| compound | functional | remark | dens. [g/cm³] |
|---|---|---|---|
| amorphous Hf-Nb-Ca-O (cation ratio Hf:Nb:Ca = 67:25:8) | ML-r2SCAN+rVV10 | a learned potential made the glass | 7.68 |